# Approximate values from a learned model for real and hypothetical materials (not simulated directly)

ML-r2SCAN+rVV10 and r2SCAN gives tetragonal Cu4Se4Zr (I-42m, no. 121) a polaronic hole mass of 1.45 m_e.
ML-r2SCAN+U+rVV10 predicts that rhombohedral Cr2InMn2S6Te3 (R-3m, no. 166) has a saturation magnetisation μ_0M_s of 0.468 T.
ML-r2SCAN predicts that PrNi3B (P4mm) has a zero-point energy of 42.5 meV per atom.
ML-r2SCAN predicts that orthorhombic Li8P2Se (Immm, no. 71) has a DOS effective mass m*_DOS (holes) of 1.59 m_e.
ML-HSE06, on the structure from r2SCAN, of the electrons alone, at long wavelengths predicts that trigonal O6RhSrTe (P312, no. 149) has a refraction index of 2.02.
ML-r2SCAN predicts that CdZnPdO4 (Imma) has an elastic stiffness C12 of 102 GPa.
ML-r2SCAN+rVV10 and r2SCAN gives orthorhombic CsCu2Se4V (Ama2, no. 40) an elastic stiffness C66 of 9.5 GPa.
ML-r2SCAN+U shifted to the HSE06 gap predicts that Sr3Co2O5Br2 (Imm2) has a double refraction at long wavelengths of 0.207.
ML-r2SCAN+rVV10 gives tetragonal Ba4OP2 (I4/mmm, no. 139) a conduction-band effective mass parallel to the ab plane of 0.217 m_e.
ML-r2SCAN predicts that orthorhombic CoCrNi23Sn9 (Amm2, no. 38) has an interband ε_2 averaged over 800–2500 nm of 51.4.
ML-r2SCAN predicts that tetragonal Pt3RhTi4 (P4/mmm, no. 123) has a real part of the relative permittivity at 633 nm of -2.1.
ML-r2SCAN predicts that monoclinic AsF4Rb (P21, no. 4) has a maximum k_t² of 4.96 %.